Machine-learning estimates, not calculations

Formula, Method, Remark, Work of separation [J m⁻²]
film of SrTl(100) on IrAs3(100), ML-predicted r2SCAN+rVV10, this method failed a lab check: work of separation, 2.25
film of Pd7Se2(10-1) on Pb(100), ML-predicted r2SCAN+rVV10, -, 2.01
P63/mmc Zr(10-10) on Fm-3m HoS(100), ML-predicted r2SCAN+rVV10, -, 1.96
film of Tb2O2Te(103) on InAs(110), ML-predicted r2SCAN+rVV10, -, 0.57